Calculated results with some random noise added

formula	symmetry	case	theory	result
CaF2	Fm-3m	vacancy-assisted diffusion of substitutional Ni on Ca sites, fluorite-type, charge state -2, unpaired electrons: 2	approximate HSE06	migration barrier for 3D diffusion 1.72 eV
GaAs	F-43m	migration of the Ti interstitial, zinc-blende, charge state +1, unpaired electrons: 3	approximate HSE06	migration barrier for 3D diffusion 1.67 eV
HfO2	Pca21	Ru migration by the interstitial mechanism, polar orthorhombic, charge +2	approximate r²SCAN	E_m along [0 0 1] 3.65 eV
Ir	Fm-3m	Ru migration by the vacancy mechanism, fcc, on Ir's site, paired with a vacancy of Ir	approximate r²SCAN	migration barrier for 3D diffusion 2.98 eV